Approximate values from a learned model.

At the ML-r2SCAN+rVV10 with HSE06 band edges level, CaMg2As2(0001) [P-3m1] contacted by Ti5Si3(10-10) [P6_3/mcm], coincidence cell 2 (remark: this method failed a lab check) shows a Schottky barrier height for electrons of 0.36 eV.

At the ML-r2SCAN+rVV10 with HSE06 band edges level, Cu3VS4(110) [P-43m] contacted by Hf5Te4(110) [I4/m] (remark: this method failed a lab check) shows a Schottky barrier height for electrons of 0.75 eV.